Calculated results with some random noise added

m-HfO$_{2}$, substitutional barium impurity at the hafnium site paired with a substitutional sulfur impurity at the oxygen site | approximate HSE06 | E$_{CBM}$ - E(2+/0) 3.11 eV
alpha-quartz GeO$_{2}$, substitutional aluminum impurity at the germanium site paired with a substitutional aluminum impurity at the germanium site | approximate HSE06 (remark: the host may rearrange around Al_Ge–Al_Ge(0)) | binding energy of the complex (positive if bound) for neutral pair from neutral constituents 0.68 eV
Si, substitutional platinum paired with the hydrogen interstitial | approximate HSE06 | binding energy of the complex (positive if bound) for Pt$_{Si}$[1−] + H$_{i}$[1+] ⇌ (Pt$_{Si}$–H$_{i}$)[0] 1.43 eV
ZrO$_{2}$ (P4$_{2}$/nmc), migration of the chlorine interstitial, tetragonal, 1- charge state | approximate r2SCAN (remark: The r2SCAN search in the smaller supercell gave a path whose top lies 0.7 eV above this path's highest saddle in that same cell; With this defect the whole of the smaller supercell can distort from the tetragonal structure, and fall in r2SCAN by 1.8 eV; The lowest form's or the saddle's largest moves, in the smaller cell and then in HSE06, add up to over 0.8 Å, so HSE06's value is less sure) | (0 0 1) in-plane migration barrier 0.76 eV